Estimates from a network trained on simulations for known or invented materials (not calculations):

ML-r²SCAN run on YZrNbB6 (space group Cm) finished: heat of formation = -0.9 eV atom⁻¹
ML-r2SCAN+rVV10 run on C19H11NO2MoS (space group P-1) finished: heat of formation = 0.0 eV atom⁻¹
ML-r2SCANh run on indium ruthenium oxide (In31RuO48) (space group R3) finished: heat of formation = -1.8 eV atom⁻¹
ML-r2SCAN+U run on lithium neptunium vanadium oxide (LiNpVO6) (space group P-1) finished: heat of formation = -2.7 eV atom⁻¹
ML-r2SCAN+rVV10 run on RbIn3Al4Se8 (space group P1) finished: heat of formation = -0.9 eV atom⁻¹
ML-r²SCAN run on beryllium calcium nickel arsenide (BeCaNi2As2) (space group P-3m1) finished: heat of formation = -0.6 eV atom⁻¹
ML-r²SCAN run on Hf6PtNiIn (space group P-6) finished: heat of formation = -0.5 eV atom⁻¹
ML-r²SCAN run on Ru3Ag3MnK4O20 (space group Fddd) finished: heat of formation = -1.0 eV atom⁻¹
ML-r2SCAN+D4 run on SiCa2Po2Se2 (space group R-3m) finished: heat of formation = -1.2 eV atom⁻¹
ML-r²SCAN run on Ni5Co intermetallic (space group C2/m) finished: heat of formation = 0.0 eV atom⁻¹
ML-PBEsol run on yttrium scandium zirconium nitride (YScZr2N4) (space group Imma) finished: heat of formation = -2.0 eV atom⁻¹
ML-r2SCAN+rVV10 run on RhSr intermetallic (space group P6_3/mmc) finished: heat of formation = -0.2 eV atom⁻¹